ML-hybrid DFT (HSE06) gives SrCa3H8 (space group P42/mnm) a predicted band gap of 3.6 eV. ML-DFT (r2SCAN) predicts that the Si (001)/V2Ga5 interface, with Au segregated at the interface has an interface energy of 1.0 J/m². ML-DFT (r2SCAN) predicts that a single Al ↔ Hf site swap in HfAl2 (space group P63/mmc) (charge: 0) has an energy to exchange two nearby atoms of 2.8 eV. an ML model of a dielectric-dependent hybrid+SOC predicts that PbHfO3/BaGeO3 grown on LaScO3(001) (remark: this method failed a lab check) has an electron barrier from the first layer into the second of -2.3 eV.